Machine-learning estimates, not calculations

compound & symmetry & case & theory & remark & result \\
\hline
θ-Al$_2$O$_3$ & - & Sc interstitial migration, q=+1 & ML-predicted r2SCAN & - & migration barrier 0.79 eV \\
cubic In$_2$O$_3$ & - & Ta–Hf defect pair (TaIn–HfIn) & estimated HSE06 & - & binding energy E$_b$ (energy released on pairing) for (Hf$_{In}$-Ta$_{In}$) (q = +3) formed from Hf$_{In}$ (q = +1) + Ta$_{In}$ (q = +2) -0.58 eV \\
monoclinic HfO$_2$ & - & Co–F defect pair (Co$_{i}$–F$_{O}$) & surrogate HSE06 & - & binding energy E$_b$ (energy released on pairing) for (F$_{O}$-Co$_{i}$) (q = +4) formed from F$_{O}$ (q = +1) + Co$_{i}$ (q = +3) -0.67 eV \\
diamond cubic Si & Fd-3m & interstitial Fe next to interstitial Si & surrogate HSE06 & - & binding energy E$_b$ (energy released on pairing) for neutral defects 1.55 eV \\
GaN & - & P–Mn defect pair (PN–MnGa) & ML-predicted HSE06 & shallow levels aren't counted & transition level ε(2+/+) measured from the VBM 0.47 eV \\
α-quartz SiO$_2$ & - & Be–vacancy defect pair (Be$_{i}$–V$_{Si}$) & ML-HSE06 & - & binding energy E$_b$ (energy released on pairing) for neutral defects 7.1 eV \\
Si2N2O & Cmc21 & S on N's site next to Ti on Si's site & ML-predicted HSE06 & shallow levels aren't counted & transition level ε(+/0) measured down from the CBM 3.4 eV \\
MgO & - & Au interstitial migration, q=+3 & estimated r2SCAN & - & migration barrier 1.35 eV \\
tetragonal rutile SnO$_2$ & - & Ca–B defect pair (CaSn–BSn) & surrogate HSE06 & - & binding energy E$_b$ (energy released on pairing) for (B$_{Sn}$-Ca$_{Sn}$) (q = 0) formed from B$_{Sn}$ (q = 0) + Ca$_{Sn}$ (q = 0) 1.69 eV \\
4H-SiC & - & Li–Sn defect pair (Li$_{i}$–Sn$_{Si}$) & ML-predicted HSE06 & - & binding energy E$_b$ (energy released on pairing) for p-type limit, E$_F$ = E$_v$ 0.17 eV \\
diamond-cubic C & - & Sc interstitial migration, q=+3 & estimated HSE06 & - & migration barrier 2.49 eV \\
beta-Ga$_2$O$_3$ & C2/m, no. 12 & K–I defect pair (K$_{i}$–I$_{O}$) & estimated HSE06 & - & binding energy E$_b$ (energy released on pairing) for (I$_{O}$-K$_{i}$) (q = +2) formed from I$_{O}$ (q = +1) + K$_{i}$ (q = +1) -0.31 eV \\